Estimates, from a fitted model

# ML-estimated band-gap energy [eV]; ML-estimated formation enthalpy [eV/atom]; ML-estimated average atomic volume [Å³]; ML-estimated melting point [kelvin]
W3F7 is 2.9, -2.07, 13.88, 950
KTbSe3.8Te0.2 is 1.7, -1.32, 28.0, 1200
B2Mg0.85Ni0.15O6Sr2 is 5.0, -3.06, 11.39, 1600
KLaSi1.6Ge0.4Te6 is 1.2, -0.77, 34.0, 1000
CaSnTe3 is 0.67, -0.81, 33.6, 1000
TlSbS3 is 1.7, -0.27, 25.7, 750
Tl0.75Na0.1Ag0.1InO2 is 2.9, -1.43, 15.73, 1300
Sn0.3Ge0.7Se is 1.0, -0.34, 24.3, 820
YMgO3 is 5.4, -3.32, 11.53, 2100
K6Sr4Ge9Se25 is 2.3, -0.98, 29.3, 940
Ba3Ti2O5F4 is 3.6, -3.66, 14.28, 1500
ScSiTe3 is 0.9, -0.80, 29.8, 1200
Ga0.8In0.2Se is 1.9, -0.75, 25.2, 1100
La2NiAsO6 is 2.7, -2.70, 12.09, 1900
Ga1.07Sb0.93Se0.006 is 0.64, -0.21, 28.3, 920
B0.5Te0.5 is 2.1, -0.04, 21.2, 1200